According to ML-r2SCAN, Pd5Cu2 (Ibam) has an interband ε_2 at 1 eV of 45.0.
According to ML-r2SCAN, Sc3BiPO (P2_1/m) has an interband ε_2 at 1 eV of 8.9.